{"formula": "La3Pd6Si2", "sg": "#229", "xc": "ML-r2SCAN", "ratio of bulk to shear moduli (K/G)": 2.69}
{"formula": "CaHf3Mg2Al6O18", "sg": "#1", "xc": "ML-r2SCAN", "ratio of bulk to shear moduli (K/G)": 1.84}
{"formula": "SrMg2In2", "sg": "#139", "xc": "ML-r2SCAN", "ratio of bulk to shear moduli (K/G)": 1.90}
{"formula": "GaGeTe3", "sg": "#162", "xc": "ML-r2SCAN", "ratio of bulk to shear moduli (K/G)": 1.92}
{"formula": "CaMg11Sc", "sg": "#191", "xc": "ML-r2SCAN", "ratio of bulk to shear moduli (K/G)": 1.51}
{"formula": "Sc5N4F", "sg": "#71", "xc": "ML-r2SCAN", "ratio of bulk to shear moduli (K/G)": 1.33}
{"formula": "Sc2Co2GeSiC", "sg": "#8", "xc": "ML-r2SCAN", "ratio of bulk to shear moduli (K/G)": 1.69}
{"formula": "Ba3In2Si4", "sg": "#12", "xc": "ML-r2SCAN", "ratio of bulk to shear moduli (K/G)": 1.48}